Estimates for ideal, clean interfaces

Pm-3m YZn (111) covered by P6222 TaGe2 (0001)
functional: surrogate r2SCAN+rVV10
work of separation: 2.83 J/m²

R-3m BaSiF6 (10-10) covered by Cmcm TiSi2 (010)
functional: surrogate r2SCAN+rVV10
remark: this method failed a lab check: work of separation
work of separation: 0.54 J/m²

P63mc Ru7B3 (0001) covered by Pm-3n Nb3Te (111)
functional: surrogate r2SCAN+rVV10
work of separation: 5.27 J/m²

I41/amd Mo2N(101) on Pm-3m Ti3InN(110)
functional: surrogate r2SCAN+rVV10
work of separation: 4.86 J/m²